At the ML-r2SCAN+rVV10 level, the PtIrBr₇(101) surface (space group C2/c) (from the bulk band edges) shows an ionization potential of 6.48 eV.

At the ML-HSE06 hybrid DFT level, the Na₂BeSe₂(001) surface (space group P-4m2) (from the bulk band edges) shows an ionization potential of 3.53 eV.

According to ML-HSE06 hybrid DFT, the AlV₃Ga₂Se₆O₂₄(11-20) surface (space group R3m) (from the bulk band edges) has an ionization potential of 9.19 eV.

According to ML-HSE06 hybrid DFT, the CaZn₂Si₂O₇(001) surface (space group Pnma) (from the bulk band edges) has an ionization potential of 7.92 eV.

At the ML-r2SCAN+U level, the (012) surface of YVO3 (space group Pnma) (from the bulk band edges) shows an ionization potential of 4.29 eV.

According to ML-HSE06 hybrid DFT, the RuHgF₆(-212) surface (space group P-1) (from the bulk band edges) has an ionization potential of 8.57 eV.

At the ML-HSE06 hybrid DFT level, the TlCr₃V₂S₈(001) surface (space group Cm) (from the bulk band edges) shows an ionization potential of 5.02 eV.

According to ML-HSE06 hybrid DFT, the InAl₂N₃(310) surface (space group Cmc2₁) (from the bulk band edges) has an ionization potential of 6.39 eV.

At the ML-HSE06 hybrid DFT level, the CuGaSi₂AsP₃(1-11) surface (space group P1) (from the bulk band edges) shows an ionization potential of 5.60 eV.

At the ML-r2SCAN+U level, the Ni₃V₂S₈(01-1) surface (space group P1) (from the bulk band edges) shows an ionization potential of 5.98 eV.

According to ML-HSE06 hybrid DFT, the (0001) surface of ZnCdSSe (space group R3m) (from the bulk band edges) has an ionization potential of 6.26 eV.

According to ML-HSE06 hybrid DFT, the chalcopyrite silver indium telluride(101) surface (from the bulk band edges) has an ionization potential of 5.41 eV.